Surrogate-model predictions

We ran estimated r2SCAN+rVV10 on Cmcm Y3Ge4(001) deposited on I41/a CaZnF4(101) (remark: this method failed a lab check: work of separation) and found that its W_sep is 1.79 J m⁻².

We ran estimated r2SCAN+rVV10 on P63/mmc Zr2N2S(0001) deposited on P63/mmc molybdenum ditelluride (0001) and found that its W_sep is 0.55 J m⁻².

When a strontium(111)/osmium dioxide (101) stack is calculated with estimated r2SCAN+rVV10 (remark: this method has passed no lab check, and failed one on pairs that react), the W_sep is 2.64 J m⁻².

When Fm-3m tin telluride (111) deposited on P42/mnm titanium dioxide (100) is calculated with estimated r2SCAN+rVV10, the W_sep is 0.41 J m⁻².